Calculated results with some random noise added

{"compound": "monoclinic HfO2", "space_group": "P21/c", "system": "substitutional Si on the Hf site as a nearest neighbour of the Ta_Hf substitutional defect", "method": "approximate HSE06", "energy released by the reaction Si_Hf(+1) + Ta_Hf(+1) → Si_Hf–Ta_Hf(+2) [eV]": 0.25}
{"compound": "4H-SiC", "system": "nitrogen at a carbon site next to oxygen at a carbon site", "method": "approximate HSE06", "fixed-charge binding energy for N_C(+1) + O_C(+2) → N_C–O_C(+3) [eV]": -0.75}